Estimated by a model fitted to DFT

compound, symmetry, system, method, migration barrier [eV]
InGaZnO4, P2/m, "interstitial As diffusion, ordered crystalline, charge -1", ML-estimated r2SCAN, 0.75